# Neural-network predictions for known or invented materials

ML-r2SCAN with HSE06 band edges predicts that a magnesium substitutional on gallium (MgGa) in BeGa$_4$P$_4$S [R3m] (remark: further charges may be stable) has a trap level E$_t$ − E$_v$ (0/−1) of 0.08 eV. ML-r2SCAN+rVV10 with HSE06 band edges predicts that an antimony antisite on the gallium site (SbGa) in GaAl$_4$Sb$_5$ [Imm2] (remark: further charges may be stable) has a trap level E$_t$ − E$_v$ (0/−1) of 1.52 eV. ML-HSE gives a lead substitutional on bismuth (PbBi) in AgBiSCl$_2$ [Cmcm] (remark: further charges may be stable) a trap level E$_t$ − E$_v$ (0/−1) of 0.08 eV. ML-DD-RSH-CAM predicts that a potassium substitutional on barium (KBa) in Ba$_2$Si$_3$O$_8$ [P2$_1$/c] (remark: further charges may be stable) has a trap level E$_t$ − E$_v$ (0/−1) of 2.63 eV.